Machine-learning estimates, not calculations

According to ML-predicted r2SCAN+rVV10, R-3 ZnSnF6(01-12)/P-43m Cu3VSe4(110) has a work of separation per unit area of 0.4 J m-2. According to ML-predicted r2SCAN+rVV10, Fm-3m Li2Te(111)/Fm-3m NaH(100) has a work of separation per unit area of 0.3 J m-2. At the ML-predicted r2SCAN+rVV10 level, P-6m2 WN(10-10)/Fm-3m HfO2(111) (remark: this method failed a lab check: work of separation) shows a work of separation per unit area of 0.8 J m-2. According to ML-predicted r2SCAN+rVV10, P6_3/mmc NiSb(10-11)/P6/mmm Li3N(11-20) (remark: this method failed a lab check: work of separation) has a work of separation per unit area of 2.3 J m-2. According to ML-predicted r2SCAN+rVV10, Tl(0001) on top of N-terminated Ta2N(−12−11) (remark: this method has passed no lab check, and failed one on pairs that react) has an interface separation energy of 1.4 J m-2. According to ML-predicted r2SCAN+rVV10, Pnma Cr3C2(001)/I4_1md NbP(103) has a work of separation per unit area of 3.8 J m-2. At the ML-predicted r2SCAN+rVV10 level, P6_3/mmc Ti3AlC2(0001)/P6_3/mmc NiAs(10-11) shows a work of separation per unit area of 4.4 J m-2. At the ML-predicted r2SCAN+rVV10 level, Cu3Au(111) on top of Ta-terminated Ta2N(10−11) (remark: this method has passed no lab check, and failed one on pairs that react) shows an interface separation energy of 3.8 J m-2. According to ML-predicted r2SCAN+rVV10, Fm-3m ZrC(100)/R-3c MgCO3(10-14) (remark: this method failed a lab check: work of separation) has a work of separation per unit area of 0.5 J m-2. At the ML-predicted r2SCAN+rVV10 level, Fm-3m Ag(111) on P63/mmc ZrNi3(10-10) shows a work of separation per unit area of 3 J m-2. According to ML-predicted r2SCAN+rVV10, I4/mcm Mo2B(211)/Pnma LaAsTe(001) (remark: this method failed a lab check: work of separation) has a work of separation per unit area of 2.1 J m-2. According to ML-predicted r2SCAN+rVV10, P63/mmc Ta2AlC(0001) on P63/mmc Mg(10-11) has a work of separation per unit area of 3.1 J m-2. At the ML-predicted r2SCAN+rVV10 level, Fd-3m MgRh2O4(100)/P4/nmm AgLaOS(001) shows a work of separation per unit area of 2.1 J m-2. According to ML-predicted r2SCAN+rVV10, Pm-3m SrTiO3(100) on Cmc21 Ca3Ti2O7(100) has a work of separation per unit area of 2.9 J m-2. According to ML-predicted r2SCAN+rVV10, Cmcm Pd3Te2(021)/P4/mmm CuAu(110) has a work of separation per unit area of 2.1 J m-2. At the ML-predicted r2SCAN+rVV10 level, Pm-3m ZrIr3(100)/P4_2/mnm MgF2(110) (remark: this method failed a lab check: work of separation) shows a work of separation per unit area of 0.9 J m-2. According to ML-predicted r2SCAN+rVV10, Fm-3m Co2FeSi(110)/F-43m CdTe(100) (remark: this method failed a lab check: work of separation) has a work of separation per unit area of 1.4 J m-2. According to ML-predicted r2SCAN+rVV10, P4/mmm NbIr(101)/Pm-3m NbIr3(111) has a work of separation per unit area of 5.9 J m-2. According to ML-predicted r2SCAN+rVV10, Pm-3m ZrRu(100)/I-4 BPO4(100) (remark: this method failed a lab check: work of separation) has a work of separation per unit area of 1.6 J m-2. At the ML-predicted r2SCAN+rVV10 level, P42/n Zr3Ge(100) on C2/m Al2O3(100) (remark: this method failed a lab check: work of separation) shows a work of separation per unit area of 1 J m-2. At the ML-predicted r2SCAN+rVV10 level, Au(001) on top of B-terminated ScB2(11−21) (remark: this method has passed no lab check, and failed one on pairs that react) shows an interface separation energy of 2.8 J m-2. According to ML-predicted r2SCAN+rVV10, R32 Ni3Se2(01-12)/P4_2/nmc HfO2(100) (remark: this method failed a lab check: work of separation) has a work of separation per unit area of 0.4 J m-2. At the ML-predicted r2SCAN+rVV10 level, P-31m Ta2N(10-10)/P4_32_12 ZnP2(001) (remark: this method failed a lab check: work of separation) shows a work of separation per unit area of 2.3 J m-2. At the ML-predicted r2SCAN+rVV10 level, I23 Bi12GeO20(100)/Fm-3m SrO(100) shows a work of separation per unit area of 0.8 J m-2. At the ML-predicted r2SCAN+rVV10 level, Im-3m Li(110)/P2_13 OsSi(110) (remark: this method failed a lab check: work of separation) shows a work of separation per unit area of 2.7 J m-2. At the ML-predicted r2SCAN+rVV10 level, P6_3/mmc Ti2AlN(0001)/R-3m HgIn(01-12) shows a work of separation per unit area of 3.2 J m-2. According to ML-predicted r2SCAN+rVV10, P6_3/mmc Ru(10-11)/Pm-3n V3Ge(110) has a work of separation per unit area of 5.8 J m-2. According to ML-predicted r2SCAN+rVV10, Fm-3m SrS(100)/F-43m NbFeSb(110) has a work of separation per unit area of 0.8 J m-2. According to ML-predicted r2SCAN+rVV10, C2/m TaSb2(10-1)/Fm-3m NdTe(100) has a work of separation per unit area of 1 J m-2. According to ML-predicted r2SCAN+rVV10, Pmmn Cu3Ge(001)/Im-3m W(110) has a work of separation per unit area of 3.6 J m-2. According to ML-predicted r2SCAN+rVV10, Imma BaAg2(121) on Cmcm NiB(010) has a work of separation per unit area of 2 J m-2. At the ML-predicted r2SCAN+rVV10 level, P6/mmm YGa2(11-20)/C2/m NbSb2(001) shows a work of separation per unit area of 2.3 J m-2.